Estimated by a model fitted to DFT

We ran ML-r2SCAN+rVV10 on PdTe2(0001) [P-3m1] on a LaNbO4(110) [C2/c] substrate (remark: this method failed a lab check: work of separation) and found that its work of separation W_sep is 0.46 J/m^2.
When TiAlN2(110) [P4/mmm] [rock salt (100)] on a LiPd(10-10) [P-6m2] substrate is calculated with ML-r2SCAN+rVV10, the work of separation W_sep is 2.1 J/m^2.
We ran ML-r2SCAN+rVV10 on Y2C3(100) [I-43d] on a V2Se9(110) [C2/c] substrate (remark: this method failed a lab check: work of separation) and found that its work of separation W_sep is 2.85 J/m^2.
We ran ML-r2SCAN+rVV10 on P63/mmc Cr2AlC(0001) on Fm-3m Co2MnSi(110) and found that its work of separation W_sep is 5.15 J/m^2.
When ZnPtF6(01-12) [R-3] on a GaN(10-10) [P63mc] substrate is calculated with ML-r2SCAN+rVV10, the work of separation W_sep is 1.12 J/m^2.
When R-3m PdCoO2(0001) on I-4 Zr3Te(101) is calculated with ML-r2SCAN+rVV10, the work of separation W_sep is 4.49 J/m^2.
When VNi3(101) [I4/mmm] on a Ni(111) [Fm-3m] substrate is calculated with ML-r2SCAN+rVV10, the work of separation W_sep is 4.99 J/m^2.
We ran ML-r2SCAN+rVV10 on P63/mmc Ru(10-10) on P63/mmc Zr2InN(0001) and found that its work of separation W_sep is 5.34 J/m^2.
When TaN(100) [Fm-3m] on a CoSn2(101) [I4/mcm] substrate is calculated with ML-r2SCAN+rVV10, the work of separation W_sep is 1.73 J/m^2.
We ran ML-r2SCAN+rVV10 on AlAs(110) [F-43m] on a Ca3SiO(100) [Pnma] substrate and found that its work of separation W_sep is 1.28 J/m^2.
We ran ML-r2SCAN+rVV10 on LuMg(111) [Pm-3m] on a SrCO3(001) [Pnma] substrate (remark: this method failed a lab check: work of separation) and found that its work of separation W_sep is 1.28 J/m^2.
When ZrB2(0001) [P6/mmm] on a GaN(11-20) [P63mc] substrate is calculated with ML-r2SCAN+rVV10 (remark: this method failed a lab check: work of separation), the work of separation W_sep is 3.46 J/m^2.
We ran ML-r2SCAN+rVV10 on PdGa(100) [P213] on a Na(111) [Im-3m] substrate and found that its work of separation W_sep is 1.36 J/m^2.
We ran ML-r2SCAN+rVV10 on Pt3Ge2(100) [Pnma] on a Ta5Si3(110) [I4/mcm] substrate and found that its work of separation W_sep is 4.42 J/m^2.
We ran ML-r2SCAN+rVV10 on BN(0001) [P63/mmc] on a BaTe2(100) [I4/mcm] substrate and found that its work of separation W_sep is 0.27 J/m^2.
We ran ML-r2SCAN+rVV10 on RuAl(110) [Pm-3m] on a Pt2Ge3(100) [Pnma] substrate and found that its work of separation W_sep is 3.24 J/m^2.
We ran ML-r2SCAN+rVV10 on P42/n Nb3Si(100) on Im-3m Nb(100) and found that its work of separation W_sep is 4.09 J/m^2.
When PrCd(100) [Pm-3m] on a ScSi(001) [Cmcm] substrate is calculated with ML-r2SCAN+rVV10, the work of separation W_sep is 1.87 J/m^2.
When Ge4As2Te7(0001) [R-3m] on a Tl2PtCl6(111) [Fm-3m] substrate is calculated with ML-r2SCAN+rVV10, the work of separation W_sep is 0.37 J/m^2.
When Im-3m Ta(110) on P63/mmc NiSb(0001) is calculated with ML-r2SCAN+rVV10, the work of separation W_sep is 4.12 J/m^2.
When Fm-3m Au(111) on P4/mmm MnPt(001) is calculated with ML-r2SCAN+rVV10, the work of separation W_sep is 3.35 J/m^2.
When HfB2(0001) [P6/mmm] on a Cu(111) [Fm-3m] substrate is calculated with ML-r2SCAN+rVV10, the work of separation W_sep is 4.56 J/m^2.
When TeO2(101) [P41212] on a Ca3PN(100) [Pm-3m] substrate is calculated with ML-r2SCAN+rVV10, the work of separation W_sep is 2.27 J/m^2.
When Ho2O2Se(01-11) [P-3m1] on a PtO2(010) [Pnnm] substrate is calculated with ML-r2SCAN+rVV10, the work of separation W_sep is 1.95 J/m^2.